Estimated by a model fitted to DFT

Formula  Functional  Remark  Work of separation (WoS) [J/m2]
Fe(110)/B-ended aluminium diboride-type TaB<sub>2</sub>(0001) interface  ML-r2SCAN+rVV10  this method has passed no lab check, and failed one on pairs that react  4.4